Compound, Space group, System, Method, Remark, Result
Ti2CCl2/PdSe2 monolayer junction, -, -, ML-r2SCAN+rVV10, -, work of separation without relaxation 0.22 J/m^2
ReCsSiN4 (01-11) surface, #164, from the bulk band edges, ML-r2SCAN, -, ionization energy 5.09 eV
MgGeO3, #15, nitrogen on the oxygen site, ML-r2SCAN with HSE06 band edges, further charges may be stable, (1+/0) defect level above the top of the valence band 1.07 eV
TaNb3Al4O16, P-4m2, -, ML-HSE06, -, predicted band gap 4.07 eV
Sn2Ca2As3P, #5, arsenic vacancy, ML-HSE06, further charges may be stable, (0/1-) defect level above the top of the valence band 0.76 eV
FrYSi2Bi4S14, #125, -, ML-r2SCAN+rVV10, -, predicted band gap 1.63 eV
In2La3Ca3, #166, -, ML-r2SCAN, -, resistivity ρ at 300 K 122 micro-ohm cm
Ru8Si7As (211) surface, #221, -, an ML model of the study of adsorption in HSE06+D4 (starting from r2SCAN's structures), -, ΔE_ads of H (HSE06-D4) -0.56 eV
Pm-3m Ti3AlN(100) on P4/nmm SrHCl(001), -, -, ML-r2SCAN+rVV10 with HSE06 band edges, this method failed a lab check, Schottky barrier Φn 1.18 eV
MnW7P16O56, #2, at 300 K, ML-r2SCAN+U, -, isotopically pure κph 1.62 W/(m K)
amorphous silicon titanium aluminum oxide (Si0.63Ti0.21Al0.16O1.92), -, -, ML-r2SCAN+rVV10, a learned potential made the glass, energy of formation from the elements -3.04 eV/atom
La3ZrN4, P63/mmc, -, ML-r2SCAN+rVV10, -, formation energy -1.63 eV/atom
PbCo2H3P3O9 (010) surface, #8, -, ML-r2SCAN+U, -, surface energy σ 0.59 J/m^2
K2ZnSi2Ni3PdO11, C2/m, -, ML-r2SCAN+U, without LO-TO splitting, maximum zone-center phonon frequency (no LO-TO splitting) 959 1/cm
amorphous PrYO3 on GaN, -, -, ML-r2SCAN with hybrid band edges, a learned potential made the glass; this method failed a lab check; 4f levels left out, conduction band offset of the insulator with respect to the semiconductor 1.44 eV
Ti2C, Pbcn, "C migration by the vacancy mechanism, path: the easiest", ML-r2SCAN on a learned potential's paths, -, migration energy 2.97 eV